Neural-network predictions for materials that may not exist:

Calculations on amorphous La49Al46Ta5 oxide with ML-r2SCAN+rVV10 (remark: a learned potential made the glass) yield a formation energy of -3.5 eV/atom.
Calculations on amorphous Ge41S27Te32 with ML-r2SCAN+rVV10 (remark: a learned potential made the glass) yield a formation energy of -0.1 eV/atom.
Calculations on amorphous Ge26Sb23Se32Te19 with ML-r2SCAN+rVV10 (remark: a learned potential made the glass) yield a formation energy of -0.1 eV/atom.
Calculations on amorphous SiO2-HfO2 (27 mol% HfO2, balance SiO2) with ML-r2SCAN+rVV10 (remark: a learned potential made the glass) yield a formation energy of -3.1 eV/atom.
Calculations on amorphous Te48Ge29Si20La3 oxide with ML-r2SCAN+rVV10 (remark: a learned potential made the glass) yield a formation energy of -1.7 eV/atom.
Calculations on amorphous B55W27Mo18 with ML-r²SCAN (remark: a learned potential made the glass) yield a formation energy of 0.0 eV/atom.
Calculations on amorphous C65Ti35 (2.052 g/cm3) with ML-r2SCAN+rVV10 (remark: a learned potential made the glass) yield a formation energy of -0.1 eV/atom.
Calculations on amorphous ZrO2-Y2O3-HfO2-TiO2 (molar ratio 43:16.3:29.1:11.6) with ML-r2SCAN+rVV10 (remark: a learned potential made the glass) yield a formation energy of -3.7 eV/atom.
Calculations on amorphous W43Ni57 with ML-r²SCAN (remark: a learned potential made the glass) yield a formation energy of 0.2 eV/atom.
With ML-r2SCAN+rVV10, we obtain for amorphous TiO2-TeO2-PbO (molar ratio 48:46:6) (remark: a learned potential made the glass) a formation energy of -2.2 eV/atom.
Calculations on amorphous B62N33C5 at 3.114 g/cm³ with ML-r2SCAN+rVV10 (remark: a learned potential made the glass) yield a formation energy of -0.4 eV/atom.
Calculations on Ga56Mo44 glass with ML-r²SCAN (remark: a learned potential made the glass) yield a formation energy of 0.1 eV/atom.
Calculations on amorphous Al0.76Zr0.24O1.37N0.17 with ML-r2SCAN+rVV10 (remark: a learned potential made the glass) yield a formation energy of -3.1 eV/atom.
Calculations on amorphous SnO2-ZnO-SrO (molar ratio 71:22:7) with ML-r2SCAN+rVV10 (remark: a learned potential made the glass) yield a formation energy of -1.8 eV/atom.
Calculations on amorphous Te57As25Ge9Zn9 oxide with ML-r2SCAN+rVV10 (remark: a learned potential made the glass) yield a formation energy of -1.3 eV/atom.
With ML-r2SCAN+rVV10, we obtain for amorphous SiO2-ZrO2-Nb2O5 (molar ratio 77.7:18.7:3.6) (remark: a learned potential made the glass) a formation energy of -3.1 eV/atom.